Mg3GeO (Pnma), neutral O vacancy (V_O), O-rich | ML-r2SCAN meta-GGA | defect formation energy: 6.50 eV
TmPt2In intermetallic (Pnma), neutral Pt vacancy (V_Pt), Pt-rich | ML-r2SCAN meta-GGA | defect formation energy: 1.57 eV